Compound	Symmetry	Case	Method	E_vac − E_VBM [eV]
Bi₆SiTe₁₀	R3̄m, No. 166	(0001) surface, from the bulk band edges	ML-r²SCAN+rVV10	5.12
ordered ZrI₀.₅Br₂.₅	Amm2, No. 38	(1 1 1) surface, from the bulk band edges	ML-r²SCAN+rVV10	4.40
MgBeO2	Pca21	(010) surface, from the bulk band edges	ML-HSE06 hybrid DFT	7.00
LiSi₃BO₈	P4̄, No. 81	(0 0 1) surface, from the bulk band edges	ML-HSE06 hybrid DFT	9.43
SnLi₂P₆O₁₈	P1, No. 1	(0 1 0) surface, from the bulk band edges	ML-r2SCAN meta-GGA	9.70
indium vanadate (InVO₄)	P2₁/m, No. 11	(1 0 0) surface, from the bulk band edges	ML-HSE06 hybrid DFT	9.36
Ag2CdSiS4	I-42m	(101) surface, from the bulk band edges	ML-HSE06 hybrid DFT	6.16
Fr₆TeO₆	R3̄, No. 148	(112̄0) surface, from the bulk band edges	ML-r2SCAN meta-GGA	2.54
TlHgSeS3	Cmce	(011) surface, from the bulk band edges	ML-r²SCAN+rVV10	5.38
Ba3RuPtPbO9	P1	(2-10) surface, from the bulk band edges	ML-r²SCAN+U	4.46
ordered Mg₀.₄Cd₀.₆Se	I4̄m2, No. 119	(1 0 0) surface, from the bulk band edges	ML-HSE06 hybrid DFT	6.47
Y₂Ba₃O₅Se	R32, No. 155	(101̄1) surface, from the bulk band edges	ML-r2SCAN meta-GGA	3.75